Crystal & Space group & System & Functional & Remark & Result \\
\hline
CsBaN & P63/mmc & (21-30) surface & ML-r2SCAN & - & γ$_{surf}$ 0.17 J m-2 \\
Ga$_{0.8125}$In$_{0.1875}$Sb/Al$_{0.75}$In$_{0.25}$Sb, strained to GaSb (110) & - & - & ML-HSE06 with spin–orbit coupling & this method failed a lab check & VBO (first layer relative to the second layer) 0.28 eV \\
cubic ScTi$_3$O$_6$ & Ia$\bar{3}$ & V$_{\mathrm{O}}$ (q = 0), at the O-rich extreme & ML-r2SCAN & - & formation enthalpy 6.34 eV \\
orthorhombic MnCd$_7$GaCu$_{14}$Ge$_7$O$_{31}$ & Cmmm & - & ML-r2SCAN+U & - & predicted VBM–CBM gap 0.38 eV \\